Crystal & Space group & Case & Method & Remark & Result \\
\hline
trigonal bismuth indate & P$\bar{3}$ & - & ML-r2SCAN & - & hole mass 2.61 m_e \\
(11$\bar{2}$0)-oriented rhombohedral Ni$_3$ZnV$_4$Al$_4$O$_{17}$ surface & R3m & from the bulk band edges & ML-r2SCAN & - & ionization energy 5.01 eV \\
Al$_3$Sc(111) on top of Ta$_2$O$_5$(110) & - & - & ML-r2SCAN+rVV10 with HSE06 band edges & - & electron barrier 0.98 eV \\
amorphous Ga$_{0.4}$Si$_{0.33}$Ti$_{0.27}$O$_{1.8}$ & - & - & ML-r2SCAN & a learned potential made the glass & static dielectric constant 9.7 \\
triclinic SnAg$_2$AsS$_4$ & P1 & interchange of one Sn atom and one Ag atom, charge: 0 & ML-r2SCAN & - & energy to exchange two nearby atoms 0.56 eV \\
rhombohedral Hf$_{15}$Zn$_4$Pt$_2$ intermetallic & R3m & - & ML-r2SCAN+rVV10 & - & shear modulus 53 GPa \\
CoAl(110) on top of Y$_2$O$_3$(110) & - & - & ML-r2SCAN+rVV10 with HSE06 band edges & - & electron barrier 2.26 eV \\
Mo(110) on LiTaO3(10−10) (lithium niobate structure) & - & - & ML-r2SCAN+rVV10 & this method failed a lab check & work of separation 1.79 J/m² \\
amorphous Te$_{0.47}$Se$_{0.53}$ & - & - & ML-r2SCAN+D3 & a learned potential made the glass & formation energy 0.10 eV/atom \\
Ga2TeSeS & Cc & - & ML-HSE06 & - & electronic permittivity 6.75 \\
junction between Ge and In$_{0.125}$Al$_{0.875}$P, strained to InP (110) & - & - & ML-HSE06+SOC & this method failed a lab check & hole barrier from the first layer into the second 1.29 eV \\
Fd$\bar{3}$m MgIn$_2$S$_4$(100) deposited on R3m Sb$_2$TeSe$_2$(0001) & - & - & ML-r2SCAN+rVV10 & this method failed a lab check & work of separation 0.22 J/m² \\
amorphous silicon lanthanum oxynitride (La/(Si+La) = 0.49, N/(N+O) = 0.22) & - & - & an ML model of a learned potential & - & density 4.75 g/cm³ \\
monoclinic VO$_5$Br & Cc & - & ML-r2SCAN+rVV10 & - & estimated band gap 2.04 eV \\
amorphous Al$_{0.5}$Si$_{0.38}$Ge$_{0.12}$O$_{1.75}$ & - & - & ML-r2SCAN+rVV10 & a learned potential made the glass & density 2.87 g/cm³ \\
Tl2MnAuI6 & P1 & - & ML-r2SCAN+U+rVV10 & - & hole mass 1.04 m_e \\